# A fitted model's guesses for known or invented materials

compound & functional & remark & result \\
\hline
PbTiO3/K0.5Ag0.5Ta0.25Nb0.75O3 on SrTiO3(001) & an ML model of a dielectric-dependent hybrid with spin–orbit coupling & this method failed a lab check & CBO (K$_{0.5}$Ag$_{0.5}$Ta$_{0.25}$Nb$_{0.75}$O$_{3}$ relative to PbTiO$_{3}$) -0.4 eV \\
β-(Al$_{0.75}$In$_{0.25}$)$_{2}$O$_{3}$/β-(Al$_{0.75}$Ga$_{0.25}$)$_{2}$O$_{3}$, coherently strained to (001)-oriented β-AlGaO$_{3}$ & an ML model of a dielectric-dependent hybrid with spin–orbit coupling & this method failed a lab check & CBO (β-Al$_{1.5}$Ga$_{0.5}$O$_{3}$ relative to β-Al$_{1.5}$In$_{0.5}$O$_{3}$) 0.6 eV \\
PbTiO3/Ba0.5Sr0.5Zr0.75Sn0.25O3 on SrSnO3(001) & an ML model of a dielectric-dependent hybrid with spin–orbit coupling & this method failed a lab check & CBO (Ba$_{0.5}$Sr$_{0.5}$Zr$_{0.75}$Sn$_{0.25}$O$_{3}$ relative to PbTiO$_{3}$) 2.2 eV \\
Y$_{0.5}$Bi$_{0.5}$ScO$_{3}$/La$_{0.5}$Bi$_{0.5}$InO$_{3}$, coherently strained to (001)-oriented Sr$_{0.5}$Pb$_{0.5}$TiO$_{3}$ & an ML model of a dielectric-dependent hybrid with spin–orbit coupling & this method failed a lab check & CBO (La$_{0.5}$Bi$_{0.5}$InO$_{3}$ relative to Y$_{0.5}$Bi$_{0.5}$ScO$_{3}$) -0.3 eV \\
K$_{0.5}$Ag$_{0.5}$NbO$_{3}$/K$_{0.5}$Ag$_{0.5}$TaO$_{3}$, coherently strained to (001)-oriented SrTiO$_{3}$ & an ML model of a dielectric-dependent hybrid with spin–orbit coupling & this method failed a lab check & CBO (K$_{0.5}$Ag$_{0.5}$TaO$_{3}$ relative to K$_{0.5}$Ag$_{0.5}$NbO$_{3}$) 0.7 eV \\
LaLuO$_{3}$/CaHfO$_{3}$, coherently strained to (001)-oriented BaTiO$_{3}$ & an ML model of a dielectric-dependent hybrid with spin–orbit coupling & this method failed a lab check & CBO (CaHfO$_{3}$ relative to LaLuO$_{3}$) -0.8 eV \\
β-Ga2O3/β-Al0.75In0.5Ga0.75O3 on β-Al1.25In0.5Ga0.25O3(010) & an ML model of a dielectric-dependent hybrid with spin–orbit coupling & this method failed a lab check & CBO (β-Al$_{0.75}$In$_{0.5}$Ga$_{0.75}$O$_{3}$ relative to β-Ga$_{2}$O$_{3}$) 0.0 eV \\
Sr$_{0.5}$Ca$_{0.5}$SnO$_{3}$/NaSbO$_{3}$, coherently strained to (001)-oriented PbHfO$_{3}$ & an ML model of a dielectric-dependent hybrid with spin–orbit coupling & this method failed a lab check & CBO (NaSbO$_{3}$ relative to Sr$_{0.5}$Ca$_{0.5}$SnO$_{3}$) -1.6 eV \\
β-Al0.5In0.5GaO3/β-AlIn0.25Ga0.75O3 on β-Ga2O3(001) & an ML model of a dielectric-dependent hybrid with spin–orbit coupling & this method failed a lab check & CBO (β-AlIn$_{0.25}$Ga$_{0.75}$O$_{3}$ relative to β-Al$_{0.5}$In$_{0.5}$GaO$_{3}$) 0.6 eV \\
β-(Al$_{0.625}$Ga$_{0.375}$)$_{2}$O$_{3}$/β-(Al$_{0.75}$Ga$_{0.25}$)$_{2}$O$_{3}$, coherently strained to (010)-oriented β-Al$_{1.5}$In$_{0.5}$O$_{3}$ & an ML model of a dielectric-dependent hybrid with spin–orbit coupling & this method failed a lab check & CBO (β-Al$_{1.5}$Ga$_{0.5}$O$_{3}$ relative to β-Al$_{1.25}$Ga$_{0.75}$O$_{3}$) 0.2 eV \\
YScO3/CaSnO3 on CaTiO3(001) & an ML model of a dielectric-dependent hybrid with spin–orbit coupling & this method failed a lab check & CBO (CaSnO$_{3}$ relative to YScO$_{3}$) -2.4 eV \\
BiGaO$_{3}$/AgTaO$_{3}$, coherently strained to (001)-oriented SrTiO$_{3}$ & an ML model of a dielectric-dependent hybrid with spin–orbit coupling & this method failed a lab check & CBO (AgTaO$_{3}$ relative to BiGaO$_{3}$) -0.1 eV \\
β-Al1.5Ga0.5O3/β-AlIn0.25Ga0.75O3 on β-Al0.5Ga1.5O3(001) & an ML model of a dielectric-dependent hybrid with spin–orbit coupling & this method failed a lab check & CBO (β-AlIn$_{0.25}$Ga$_{0.75}$O$_{3}$ relative to β-Al$_{1.5}$Ga$_{0.5}$O$_{3}$) -0.8 eV \\
KTa$_{0.75}$Nb$_{0.25}$O$_{3}$/YScO$_{3}$, coherently strained to (001)-oriented KTa$_{0.5}$Nb$_{0.5}$O$_{3}$ & an ML model of a dielectric-dependent hybrid with spin–orbit coupling & this method failed a lab check & CBO (YScO$_{3}$ relative to KTa$_{0.75}$Nb$_{0.25}$O$_{3}$) 3.1 eV \\
β-AlIn$_{0.5}$Ga$_{0.5}$O$_{3}$/β-Al$_{1.25}$In$_{0.5}$Ga$_{0.25}$O$_{3}$, coherently strained to (001)-oriented β-Ga$_{2}$O$_{3}$ & an ML model of a dielectric-dependent hybrid with spin–orbit coupling & this method failed a lab check & CBO (β-Al$_{1.25}$In$_{0.5}$Ga$_{0.25}$O$_{3}$ relative to β-AlIn$_{0.5}$Ga$_{0.5}$O$_{3}$) 0.3 eV \\
BiAlO$_{3}$/Ba$_{0.5}$Pb$_{0.5}$Hf$_{0.25}$Ge$_{0.75}$O$_{3}$, coherently strained to (001)-oriented LaGaO$_{3}$ & an ML model of a dielectric-dependent hybrid with spin–orbit coupling & this method failed a lab check & CBO (Ba$_{0.5}$Pb$_{0.5}$Hf$_{0.25}$Ge$_{0.75}$O$_{3}$ relative to BiAlO$_{3}$) 0.4 eV \\